Neither calculated nor measured, every value below is a machine-learned model's estimate of what the named method would find. Some random noise has been added.

At the ML-estimated HSE06 level, the association energy (energy released on pairing, with all species neutral) for Zr on the Sn sublattice with Sc occupying one Sn site as its nearest neighbour in litharge-type SnO is -0.2 eV.
The value we adopt for the ML-estimated HSE06 neutral complex binding energy of LaAlO3 with interstitial Pt sitting right next to Bi at a site normally held by O is 3.71 eV.
Next is Ta2B(101) (CuAl2 structure) coated with Ag(001), with P at a dose of 9.9e14 cm^-2 at the boundary (remark: this method has passed no lab check, and failed one on pairs that react), where ML-estimated r2SCAN+rVV10 puts the relaxed work of separation (cost per unit area of detaching the film, with the impurity on the more favourable face) at 1.3 J/m2.
Result for a complex of a single O interstitial and substitutional Sr on the Ga site at nearest-neighbour separation in GaP, ML-estimated HSE06 level, binding energy (neutral pair relative to its separate neutral parts, positive if bound): 1.26 eV.
ML-estimated HSE06 attachment energy (one extra neutral interstitial joining a neutral cluster, positive if bound) for the complex formed when Fe at an interstitial site joins a vacancy whose nearest neighbours include one Se in Ge (Fd-3m): 3.5 eV.
The interface segregation energy (lowest-energy interface site minus semiconductor bulk site) for the Cu_i defect at the Ge(111) face beneath a layer of Mo3Ge (A15) (remark: an idealized interface), according to ML-estimated r2SCAN, is -1.3 eV.
Our ML-estimated HSE06 estimate of the pairing energy (isolated neutral defects minus neutral pair, positive if bound) for the H interstitial and a single Ti vacancy on neighbouring sites in TiO2 (P42/mnm) is 3.9 eV.
For the work of separation after relaxation for the Sn(100)-on-LiTaO3(11-20) (lithium niobate structure) interface carrying B at a dose of 4.9e14 cm^-2 (remark: this method failed a lab check: a work of adhesion's change between two substrates), the ML-estimated r2SCAN+rVV10 value is 0.6 J/m².
When the Li_i defect sitting between the Hf5Ge3 (Mn5Si3 type) film and the SiGe(110) surface (remark: an idealized interface) is treated with ML-estimated r2SCAN, the interfacial segregation energy is -0.3 eV.
For the CuZn(110)-on-CoSi(110) (FeSi structure) interface carrying O at a dose of 9.2e14 cm^-2 (remark: this method has passed no lab check, and failed one on pairs that react), the relaxed work of separation (impurity left on the energetically preferred surface) at the ML-estimated r2SCAN+rVV10 level of theory is about 1.5 J/m².
